Learned estimates of DFT results for known or invented materials (not calculations).

ML-DFT-HSE06 predicts that Li17NaO9 [Imm2] has a refractive index of 1.644.
ML-DFT-HSE06 gives Tb2IBrO2 [P1] a reflectance below the gap of 0.110.
ML-DFT-r2SCAN gives KNdP4O12 [P21/c] a hole density of states mass of 13.0 m_e.
ML-DFT-r2SCAN predicts that RuMo7Sn12In8 [P4/nmm] has a states at Fermi level with spin-orbit coupling of 0.392 per eV per atom.
ML-r2SCAN+rVV10 predicts that PbTb2Se [P4/mmm] has a volume of 27.3 Å³ per atom.
ML-DFT-HSE06 gives CuCdMg30O32 [P4/mmm] a birefringence of 0.019.
ML-DFT-r2SCAN predicts that OsTiY6O14 [Fmmm] has a hole mass (along c) of 7.9 m_e.
ML-DFT-r2SCAN predicts that Y5Hf3Zn5Sb4RuPt2 [I4/mmm] has a least unscreened plasma energy over polarisations of 1.48 eV.
ML-DFT-r2SCAN gives LiHMoO3 [P2_12_12_1] a highest polar longitudinal frequency of 2657 cm-1.
ML-r2SCAN shifted to the HSE06 gap gives Pb2CuVBr6F5 [P-4m2] an onset of direct absorption at 10 per μm of 2.25 eV.
ML-r2SCAN+rVV10 with HSE06 band edges gives Ni on Li's site in TlLiO [Pnma] (in the growth that favours it most) (remark: further charges may be stable) a formation energy with Fermi level at valence band top (charge +2) of -0.20 eV.
ML-DFT-r2SCAN predicts that Sc2CeO [I4/mmm] has a density of 5.04 g/cm³.